Predictions of a model fitted to DFT for real and hypothetical materials (not calculations)

compound	space group	case	method	result
KZn2AlSe4	I-42m	-	ML-r2SCAN	mean lattice thermal conductivity with one isotope of each element at 300 K by the Boltzmann equation in r2SCAN 2.54 W/(m K)
AuCu₂O₄	C2/c, no. 15	at 300 K	ML-r2SCAN	isotopically pure lattice thermal conductivity 20.1 W/(m K)
AsBiO₅Sr	P1̄, no. 2	at 300 K	ML-r2SCAN	isotopically pure lattice thermal conductivity 2.71 W/(m K)
BeZnTe2	R3m	at 300 K	ML-r2SCAN+rVV10	isotopically pure lattice thermal conductivity 27.0 W/(m K)
CrMnO₁₂Pu₂Rb₂	P2₁/c, no. 14	at 300 K	ML-r2SCAN+U+rVV10	isotopically pure lattice thermal conductivity 1.72 W/(m K)
calcium bromide iodide (CaIBr)	Pnma, no. 62	at 300 K	ML-r2SCAN+rVV10	isotopically pure lattice thermal conductivity 1.16 W/(m K)
CdBeS2	Pna21	-	ML-r2SCAN	mean lattice thermal conductivity with one isotope of each element at 300 K by the Boltzmann equation in r2SCAN 8.1 W/(m K)
CeN₅Si₃	P2₁2₁2₁, no. 19	temperature: 300	ML-r2SCAN	mean lattice thermal conductivity with one isotope of each element at 300 K by the Boltzmann equation in r2SCAN 7.8 W/(m K)
BaO₉Se₂Si₂Zr	P1̄, no. 2	at 300 K	ML-r2SCAN+U	isotopically pure lattice thermal conductivity 1.91 W/(m K)
Ag₂BiGaSe₄	I4̄, no. 82	at 300 K	ML-r2SCAN+rVV10	isotopically pure lattice thermal conductivity 0.34 W/(m K)
LiMnP	Pbam, no. 55	at 300 K	ML-r2SCAN	isotopically pure lattice thermal conductivity 7.0 W/(m K)
Cs₃Cu₄Ge₄NaSe₁₂	P4cc, no. 103	temperature: 300	ML-r2SCAN	mean lattice thermal conductivity with one isotope of each element at 300 K by the Boltzmann equation in r2SCAN 0.35 W/(m K)